ML-r2SCAN+rVV10 with HSE06 band edges predicts that P63mc AlN(11-20) on Pn-3m Cu2O(111) has a barrier height for holes going from AlN to Cu₂O of -1.30 eV.